Estimates for ideal, clean interfaces

ML-estimated r2SCAN+rVV10 predicts that a film of Bi(0001) on YB2(10−11) (aluminium diboride type) (remark: this method has passed no lab check, and failed one on pairs that react) has an interfacial cleavage energy of 1.26 J m-2.